| Compound | Space group | Case | Functional | Result |
|---|---|---|---|---|
| Zn3GeO4 (110) surface | Pmn21, orthorhombic | - | an ML model of the study of adsorption in HSE06+D4 (starting from r²SCAN's structures) | adsorption energy of Cl by HSE06+D4 0.2 eV |
| YCu4N2 (211) surface | P42/mnm, tetragonal | - | an ML model of the study of adsorption in HSE06 (starting from r²SCAN's structures) | adsorption energy of CO by HSE06 -1.5 eV |
| Zr2ScGe9Pd6 (100) surface | I4/mmm, tetragonal | - | ML-RPBE | adsorption energy of C by RPBE 2.7 eV |
| Nb3MoTe8 (021) surface | Pm, monoclinic | - | an ML model of the study of adsorption in HSE06 (starting from r²SCAN's structures) | adsorption energy of H by HSE06 -0.2 eV |
| Sr2La18ZnGaCo4 | P3m1 | (0001) surface | an ML model of the study of adsorption in HSE06 (starting from r²SCAN's structures) | adsorption energy of CO by HSE06 -2.0 eV |
| LaFe4B (10-12) surface | P6/mmm, hexagonal | - | ML-RPBE | adsorption energy of S by RPBE -2.7 eV |
| MgZnSiO4 (11-23) surface | R-3, rhombohedral | - | ML-BEEF-vdW, on RPBE's structures | adsorption energy of F by BEEF-vdW 0.4 eV |
| titanium(IV) carbide (210) surface | Fd-3m, cubic | - | ML-BEEF-vdW, on RPBE's structures | adsorption energy of H by BEEF-vdW -0.6 eV |